Estimates for ideal, clean interfaces

1. Ir(001)/ZrSi(111) interface: surrogate r²SCAN+rVV10 (remark: this method has passed no lab check, and failed one on pairs that react) reversible work per unit area to separate the interface into two free surfaces 5 J m⁻²
2. CuPd(110)/TiSi(110) interface: surrogate r²SCAN+rVV10 (remark: this method has passed no lab check, and failed one on pairs that react) reversible work per unit area to separate the interface into two free surfaces 3.4 J m⁻²
3. Heusler Co₂FeGa(100)/bcc Li(100) interface: surrogate r²SCAN+rVV10 work per unit area to separate the interface into two free surfaces 2.4 J m⁻²
4. Ce(001)/Ni₂Si(100) interface: surrogate r²SCAN+rVV10 (remark: this method has passed no lab check, and failed one on pairs that react) reversible work per unit area to separate the interface into two free surfaces 3.4 J m⁻²
5. hexagonal Ta₄AlC₃(0001)/hexagonal CaIn₂P₂(0001) interface: surrogate r²SCAN+rVV10 (remark: this method failed a lab check: work of separation) work per unit area to separate the interface into two free surfaces 2.7 J m⁻²
6. I4/mcm Ta2Ni(101) on I-42d CuGaS2(101): surrogate r²SCAN+rVV10 (remark: this method failed a lab check: work of separation) work per unit area to separate the interface into two free surfaces 2.9 J m⁻²
7. I41/amd YSi2(001) on P63/mmc Tc(10-10): surrogate r²SCAN+rVV10 work per unit area to separate the interface into two free surfaces 4.2 J m⁻²
8. cubic YZn(100)/cubic SrZrO₃(110) interface: surrogate r²SCAN+rVV10 (remark: this method failed a lab check: work of separation) work per unit area to separate the interface into two free surfaces 2.1 J m⁻²